monoclinic CuLiF₆ (Pc), at 300 K | ML-r2SCAN | lattice thermal conductivity without isotope scattering: 2.4 W m-1 K-1
Al2Hg2Mo3O13 (P-31m), at 300 K | ML-r2SCAN | lattice thermal conductivity without isotope scattering: 1.8 W m-1 K-1
rhombohedral SnPtSe₄ (R3̄m), temperature: 300 | ML-r2SCAN+rVV10 | average lattice thermal conductivity κL at 300 K without isotope scattering (Boltzmann transport equation, r2SCAN): 19 W m-1 K-1
spinel zinc thioaluminate | ML-r2SCAN | average lattice thermal conductivity κL at 300 K without isotope scattering (Boltzmann transport equation, r2SCAN): 12 W m-1 K-1
Li4Ga3Si3O12Cl (P-43n), at 300 K | ML-r2SCAN | lattice thermal conductivity without isotope scattering: 8 W m-1 K-1
orthorhombic Mn₂TlK₃Si₂Te₈ (P222), temperature: 300 | ML-r2SCAN | average lattice thermal conductivity κL at 300 K without isotope scattering (Boltzmann transport equation, r2SCAN): 0.30 W m-1 K-1
monoclinic lithium nickel oxide (C2/c), at 300 K | ML-r2SCAN+U | lattice thermal conductivity without isotope scattering: 12 W m-1 K-1
rhombohedral ScLiSe₂ (R3̄m), at 300 K | ML-r2SCAN | lattice thermal conductivity without isotope scattering: 4 W m-1 K-1
trigonal NbUSrO₆ (P3̄1c), at 300 K | ML-r2SCAN+U | lattice thermal conductivity without isotope scattering: 4 W m-1 K-1
Ba7In4Ge3O19 (I-4m2), at 300 K | ML-r2SCAN | lattice thermal conductivity without isotope scattering: 1.3 W m-1 K-1
orthorhombic ZnMgSe₂ (Pmn2₁), at 300 K | ML-r2SCAN+rVV10 | lattice thermal conductivity without isotope scattering: 13 W m-1 K-1
orthorhombic TiHg₂O₄ (Imma), temperature: 300 | ML-r2SCAN | average lattice thermal conductivity κL at 300 K without isotope scattering (Boltzmann transport equation, r2SCAN): 1.7 W m-1 K-1
triclinic FePr₂Na₃O₆ (P1̄), at 300 K | ML-r2SCAN | lattice thermal conductivity without isotope scattering: 2.3 W m-1 K-1
monoclinic IrSiSe (P2₁/c), at 300 K | ML-r2SCAN | lattice thermal conductivity without isotope scattering: 28 W m-1 K-1
GaP2Si4As (R3m) | ML-r2SCAN | average lattice thermal conductivity κL at 300 K without isotope scattering (Boltzmann transport equation, r2SCAN): 53 W m-1 K-1
rhombohedral UNd₆O₁₂ (R3̄), at 300 K | ML-r2SCAN | lattice thermal conductivity without isotope scattering: 5 W m-1 K-1
orthorhombic Al₂GaTlS₅ (Pna2₁), temperature: 300 | ML-r2SCAN | average lattice thermal conductivity κL at 300 K without isotope scattering (Boltzmann transport equation, r2SCAN): 0.5 W m-1 K-1
triclinic Al₆Cu₃TlSiTe₁₃ (P1) | ML-r2SCAN+rVV10 | average lattice thermal conductivity κL at 300 K without isotope scattering (Boltzmann transport equation, r2SCAN): 0.7 W m-1 K-1
ZrOTe (P4/nmm), at 300 K | ML-r2SCAN+rVV10 | lattice thermal conductivity without isotope scattering: 11 W m-1 K-1
tetragonal GdLaO₂Te (I4mm), temperature: 300 | ML-r2SCAN | average lattice thermal conductivity κL at 300 K without isotope scattering (Boltzmann transport equation, r2SCAN): 6 W m-1 K-1
orthorhombic Al₂BaSe₂S₂ (Cccm), at 300 K | ML-r2SCAN+rVV10 | lattice thermal conductivity without isotope scattering: 3.1 W m-1 K-1
orthorhombic Ta₃LaO₉ (Pnma), temperature: 300 | ML-r2SCAN | average lattice thermal conductivity κL at 300 K without isotope scattering (Boltzmann transport equation, r2SCAN): 4 W m-1 K-1
orthorhombic Zn₅Rb₂P₄ (Cmcm) | ML-r2SCAN | average lattice thermal conductivity κL at 300 K without isotope scattering (Boltzmann transport equation, r2SCAN): 2.1 W m-1 K-1
tetragonal CdZnMg₂Te₄ (P4̄m2), at 300 K | ML-r2SCAN+rVV10 | lattice thermal conductivity without isotope scattering: 6 W m-1 K-1